Task: estimate the ML-r2SCAN+U result for Sr₂In₂(PO₄)₃F₂ in P1̄.
Answer: electron effective mass m* 6.2 m_e

Q: What does ML-r2SCAN+U give for RbPaVSe₄ in Imma?
A: The electron effective mass m* is 11.0 m_e.

Q: What does ML-r²SCAN give for Pb(CO₃)₂ in I4̄2d?
A: The electron effective mass m* is 0.86 m_e.

Q: What does ML-r²SCAN give for K₂PbNpO₆ in Fm3̄m?
A: The electron effective mass m* is 1.43 m_e.

Q: What does ML-r2SCAN+U give for Zn3Mg3(AsO4)4 in P21/c?
A: The electron effective mass m* is 0.41 m_e.

Task: estimate the ML-r2SCAN+rVV10 result for CsK₃Rb₂Ga₂Te₂O₁₀ in Pm.
Answer: electron effective mass m* 1.37 m_e

Task: estimate the ML-r²SCAN result for Ag2Ra3(P2S7)2 in P-1.
Answer: electron effective mass m* 2.20 m_e

Q: What does ML-r2SCAN+rVV10 give for Tl₂Sc₂NpS₆ in C2/m?
A: The electron effective mass m* is 4.5 m_e.

Q: What does ML-r²SCAN give for Rb₂TcH₉ in P6̄2m?
A: The electron effective mass m* is 3.4 m_e.

Q: What does ML-r2SCAN+rVV10 give for MgH4Se2I2 in Cmm2?
A: The electron effective mass m* is 0.53 m_e.

Q: What does ML-r²SCAN give for CuGaMoO5 in P-1?
A: The electron effective mass m* is 2.45 m_e.

Task: estimate the ML-r²SCAN result for YSeF in P1.
Answer: electron effective mass m* 1.04 m_e